Estimates for ideal, clean interfaces

* Al(111) [Fm-3m]/TmN(100) [Fm-3m] interface: ML-predicted r²SCAN+rVV10 (remark: this method failed a lab check: work of separation) work of interfacial separation 1.71 J/m2
* Li(100) [Im-3m]/VFeSb(110) [F-43m] interface: ML-predicted r²SCAN+rVV10 (remark: this method failed a lab check: work of separation) work of interfacial separation 1.93 J/m2
* SrMnO3(110) [Pm-3m]/YNiSb(110) [F-43m] interface: ML-predicted r²SCAN+rVV10 work of interfacial separation 2.24 J/m2
* I-42m Cu2ZnSiTe4(110) on F-43m ZnTe(110): ML-predicted r²SCAN+rVV10 work of interfacial separation 0.56 J/m2